Estimates for ideal, clean interfaces

## tetragonal TiGa3(001)/face-centered cubic Rh(110) stack
ML-r2SCAN+rVV10 results
work of separation (WoS): 4.81 J/m^2